B4Se2S9O4 in Cm, No. 8 by ML-r2SCAN+rVV10 => bulk modulus 18.4 GPa
Ti4Ga2CN in P-3m1, No. 164 by ML-r2SCAN => bulk modulus 161 GPa
ScZn4B4 in P4_2/nmc, No. 137 by ML-r2SCAN => bulk modulus 138 GPa
Fr4Sr3CaBi4 in P4/nmm, No. 129 by ML-r2SCAN+rVV10 => bulk modulus 16.8 GPa
EuAuSb in P63/mmc by ML-r2SCAN+rVV10 => bulk modulus 60 GPa
Si4AsC3 in P-3, No. 147 by ML-r2SCAN+rVV10 => bulk modulus 120 GPa
NaCrTe2 in P-3m1, No. 164 by ML-r2SCAN+rVV10 => bulk modulus 40.9 GPa
Hf7In5Fe2W3 in Pmn21 by ML-r2SCAN => bulk modulus 131 GPa